Machine-learning estimates, not calculations

Im-3m Ta(110) on Fm-3m NiO(100); surrogate r2SCAN+rVV10 (remark: this method failed a lab check: work of separation); work of separation 1.52 J/m²
interface between Rh(001) and FeSi-structured CoSi(110); surrogate r2SCAN+rVV10 (remark: this method has passed no lab check, and failed one on pairs that react); work of separation 4.32 J/m²
W<sub>2</sub>B(001) with a Rh(100) overlayer; surrogate r2SCAN+rVV10; work of separation 6.77 J/m²
Sc<sub>2</sub>O<sub>3</sub>(100) with a TiSi<sub>2</sub>(010) (Cmcm) overlayer; surrogate r2SCAN+rVV10 (remark: this method failed a lab check: work of separation); work of separation 1.42 J/m²
GaP(100) with a SrZnF<sub>4</sub>(001) overlayer; surrogate r2SCAN+rVV10; work of separation 1.08 J/m²
Ni<sub>3</sub>Sn<sub>4</sub>(100) with a TiSb<sub>2</sub>(101) overlayer; surrogate r2SCAN+rVV10; work of separation 2.36 J/m²
SnO(001) with an orthorhombic perovskite BaTiO<sub>3</sub>(100) overlayer; surrogate r2SCAN+rVV10; work of separation 0.45 J/m²
Im-3m W(111) on P-6m2 NbN(10-10); surrogate r2SCAN+rVV10; work of separation 3.22 J/m²
CaF<sub>2</sub>(111) with a HfIr<sub>3</sub>(100) overlayer; surrogate r2SCAN+rVV10 (remark: this method failed a lab check: work of separation); work of separation 0.84 J/m²
Re(10-11) with a SrAg<sub>5</sub>(0001) overlayer; surrogate r2SCAN+rVV10; work of separation 3.06 J/m²
P6422 TaSi2(10-10) on P-43m Cu3NbS4(110); surrogate r2SCAN+rVV10 (remark: this method failed a lab check: work of separation); work of separation 1.76 J/m²
Cu<sub>2</sub>SiS<sub>3</sub>(010) with an YAg(110) overlayer; surrogate r2SCAN+rVV10 (remark: this method failed a lab check: work of separation); work of separation 2.19 J/m²